Output of a DFT surrogate for known or invented materials (not calculations):

We ran ML-r2SCAN+rVV10 on the (100) surface plane of β-NaAlO2 and found that its specific surface energy is 1.55 J/m^2. We ran ML-r²SCAN on the (102) surface of Au2RhY in P4/mmm and found that its specific surface energy is 1.30 J/m^2.